Please note that all values here are machine-learned estimates of the indicated method's results, not actual calculations or measurements. Some random noise has been added.

In the case of the V(110)-on-polar orthorhombic hafnia-type ZrO2(110) interface carrying 1/4 ML of Cr (remark: not checked against measurements), the separation energy per unit area (after relaxation, impurity kept on the side that minimizes the energy) from surrogate r2SCAN is about 2.18 J/m².
What does surrogate HSE06 give for the defect-pair binding energy (all species neutral, positive for attraction) of a single N atom replacing O immediately neighbouring vanadium on the Be sublattice in wurtzite BeO? 7.36 eV.
The short answer is that the surrogate r2SCAN+rVV10 interfacial work of separation (both surfaces relaxed, impurity retained by the one that binds it more strongly) for the W(110)-on-polar orthorhombic hafnia-type HfO2(110) interface carrying a sheet density of 6.8e14 O atoms per cm² (remark: this method failed a lab check: a work of adhesion's change between two substrates) is 1.8 J/m².
The surrogate HSE06 pair binding strength (energy by which the neutral pair lies below its separate neutral constituents) for a single Cr atom replacing Si and one Li atom in place of a host Ge atom in adjacent positions in the SiGe lattice is 2.0 eV.
Surrogate HSE06 predicts the pair dissociation energy (energy needed to split the neutral pair into isolated neutral defects) for As at a site normally held by Si paired with Mo at an interstitial site at nearest-neighbour distance in Si to be 0.4 eV.
Within surrogate HSE06, the binding energy for monolayer WS2 with Bi on the S sublattice sitting right next to an added Co atom on top of the layer (remark: all defects neutral) comes to about 1.7 eV.
Q: What is the surrogate HSE06 pair binding strength (energy by which the neutral pair lies below its separate neutral constituents) for one Hf atom in place of a host Si atom with one N atom in place of a host C atom as its nearest neighbour in 3C-SiC? A: 1.8 eV.
Here the interfacial segregation energy (energy at the preferred interface site, taking the semiconductor interior as zero) for Ga occupying one Ge site at the junction of TiAl3 and Ge(111) (remark: an idealized interface) is given by surrogate r2SCAN as -0.3 eV.
According to surrogate HSE06, the attachment energy (one extra neutral interstitial joining a neutral cluster, positive if bound) for a single N interstitial held at the vacancy-centred Te2V cluster in germanium equals about 2.1 eV.
For the first-neighbour pair formed by interstitial Ru and one Na atom in place of a host Ga atom in GaP, the pair dissociation energy (energy needed to split the neutral pair into isolated neutral defects) at the surrogate HSE06 level of theory is about 2.9 eV.
For one Ta atom in an interstitial position at the boundary between Si(001) and a film of Ta2Si (remark: an idealized interface), the bulk-to-interface transfer energy (dopant energy at the best interface site minus that in the semiconductor) at the surrogate r2SCAN level of theory is about -2.19 eV.
The short answer is that the surrogate r2SCAN segregation energy for an interstitial N atom at the interface of Si(111) with an overlayer of W (bcc) (remark: an idealized interface) is -1.7 eV.
At the surrogate HSE06 level, the incremental binding energy (separate cluster and interstitial minus the combined complex, all neutral) for the Sc_i defect added to a monovacancy with two In substituted in its first shell in Si (Fd-3m) is about 2.3 eV.
Surrogate HSE06 | the Au_Ge substitutional defect and a single Pd atom replacing Ge on neighbouring sites in Ge (Fd-3m) | neutral complex binding energy | 0.3 eV
[surrogate r2SCAN] The interface segregation energy for FeB4 on Si(110) with the Ni_i defect at the interface (remark: an idealized interface) is -1.5 eV.
The pair stabilization energy (energy saved by combining two neutral defects into a neutral complex) for the 1NN complex of an extra W atom between lattice sites with one Se atom in place of a host As atom in zinc-blende AlAs, according to surrogate HSE06, is 0.13 eV.
Q: What is the surrogate HSE06 trapping energy (energy released when the neutral cluster binds one more neutral interstitial) for a monovacancy with two P substituted in its first shell in Si (Fd-3m) with interstitial vanadium attached? A: 2.8 eV.
